Neural-network predictions (not first-principles results)

YRu4N6 [Cmcm], neutral N vacancy, N-rich | ML-r2SCAN meta-GGA | formation energy 0.87 eV
Na₅LaW₄O₁₆ [No. 88] | ML-HSE06 hybrid DFT | predicted band gap 6.34 eV
RuMnPd₆ [No. 123] | ML-r2SCAN meta-GGA | predicted band gap 0.00 eV
Mn3V10Cr3Sn3Pd5 [P-3m1] | ML-r2SCAN meta-GGA | shear modulus 61 GPa
AlGe₂S [No. 166], neutral S vacancy (V_S), S-rich | ML-HSE06 hybrid DFT | formation energy 4.12 eV
V2B3 on Ga2AsSb(001) | ML-r2SCAN meta-GGA | interface energy 1.86 J/m²
bismuth trisulfide [No. 62], S-site P (P_S), in the growth that favours it most | ML-r2SCAN+rVV10 with HSE06 band edges (remark: further charges may be stable) | formation energy with Fermi level in mid gap 0.94 eV
film of Ir₃Si(101) [I4/mcm] on Ir(111) [Fm-3m] | ML-r2SCAN+rVV10 (remark: this method failed a lab check) | work of separation 5.29 J/m²
MgIn₁₀O₁₆ [No. 160] | ML-r2SCAN meta-GGA | mean lattice thermal conductivity with one isotope of each element at 300 K by the Boltzmann equation in r2SCAN 8.4 W/(m K)
CsScGeSe₄ [No. 82] | ML-r2SCAN+rVV10 | formation energy -1.16 eV per atom
TiSbTe [No. 129] | ML-r2SCAN+rVV10 | predicted band gap 0.00 eV
CsPd₂Se₃ [No. 164], (0001) surface plane | ML-r2SCAN meta-GGA | adsorption energy of OOH by r2SCAN 4.20 eV
Ba8Sb3C6H6Po3Br4F15 [P3] | ML-rev-vdW-DF2 | predicted band gap 1.13 eV
Sc₂PdSi₂ [No. 12] | ML-HSE06 hybrid DFT | predicted band gap 0.00 eV
Pt(001) on TiSi(210) | ML-r2SCAN+rVV10 (remark: this method failed a lab check) | work of separation 4.88 J/m²
R-3m YOF(0001) on Pnma CaZrO3(010) | ML-r2SCAN+rVV10 (remark: this method failed a lab check) | work of separation 1.04 J/m²
PtGeTe [No. 29] | ML-DFT-LDA | shear modulus 74 GPa
BeAl₂S₄ [No. 82] | ML-HSE06 hybrid DFT | electronic permittivity 4.67
Bi₂FeGaO₆ [No. 146] | ML-r2SCANh | electronic permittivity 5.85
PtTe–1L-TiS₃ interface | ML-r2SCAN+rVV10 with HSE06 band edges (remark: this method failed a lab check) | electron barrier 0.36 eV
SmHfTi₄GeNbO₁₆ [No. 4], temperature: 300 | ML-r2SCAN meta-GGA | mean lattice thermal conductivity with one isotope of each element at 300 K by the Boltzmann equation in r2SCAN 2.13 W/(m K)
Ba₂Ga₁₅O₂ [No. 166] | ML-r2SCAN meta-GGA | plasma frequency 3.33 eV
stillwellite-type LBGO [No. 152], at 300 K | ML-r2SCAN meta-GGA | isotopically pure lattice thermal conductivity 2.89 W/(m K)
Al₅Zn₄PdPt₂Rh₄ [No. 146] | ML-r2SCAN meta-GGA | formation energy -0.80 eV per atom